In what follows, the ML-estimated Debye θ of the La-Pd-Bi compound LaPdBi (F4̄3m) is taken as 277 K.
Hi all, just a reminder that the ML-estimated Debye temperature θ_D of TbCZn₃ (Pm3̄m) is 377 K.
Likewise, nickel copper iron oxide (Ni₀.₆Cu₀.₄Fe₂O₄) possesses an ML-estimated Debye temperature of 468 K.
One useful number: K₅NO₅ has an ML-estimated Debye temperature of 451 K.
Similarly, the ML-estimated Debye temperature θ_D of the Mn-Mo compound Mn₀.₁Mo₀.₉ (Im3̄m) is 460 K.
// the Cd-In compound Cd₀.₉₅In₀.₀₅: ML-estimated characteristic Debye temperature is 168 kelvin
S₀.₀₆Eu₁.₉₄Rh₅B₄'s ML-estimated characteristic Debye temperature is 360 kelvin.